Machine-learning estimates, not calculations

corundum (Al2O3), Fe_Al substitutional defect directly beside substitutional Be on the Al site
functional: ML-HSE06
binding energy (positive if they attract) (Be_Al(-1) + Fe_Al(0) → Be_Al–Fe_Al(-1)): 0.21 eV

cassiterite (SnO2), nearest-neighbour configuration of S on the O sublattice and As substituting for O
functional: surrogate HSE06
binding energy (positive if they attract) (As_O(+3) + S_O(0) → As_O–S_O(+3)): 1.35 eV

2H-MoS2, Cl_S-K_i pair
functional: estimated HSE06
remark: shallow levels aren't counted
+1/0 thermodynamic level (from VBM): 1.33 eV

wurtzite AlN, 1NN complex of an interstitial H atom with one Li atom in an interstitial position
functional: surrogate HSE06
binding energy when E_F lies at the valence band's top: -0.31 eV